{"formula": "WSi2(110) [I4/mmm] contact on CaWO4(001) [I4_1/a]", "xc": "ML-r2SCAN+rVV10 with HSE06 band edges", "remark": "this method failed a lab check", "n-type barrier height [eV]": 1.0}
{"formula": "ErMg(100) [Pm-3m] contact on RbCaF3(100) [Pm-3m]", "xc": "ML-r2SCAN+rVV10 with HSE06 band edges", "remark": "this method failed a lab check; 4f levels left out", "n-type barrier height [eV]": 0.8}
{"formula": "LaNi2(111) [Fd-3m] contact on Cu2CdGeTe4(001) [I-42m]", "xc": "ML-r2SCAN+rVV10 with HSE06 band edges", "remark": "this method failed a lab check", "n-type barrier height [eV]": 0.3}
{"formula": "Ta(110) [Im-3m] contact on Li2S(111) [Fm-3m]", "xc": "ML-r2SCAN+rVV10 with HSE06 band edges", "remark": "this method failed a lab check", "n-type barrier height [eV]": 1.0}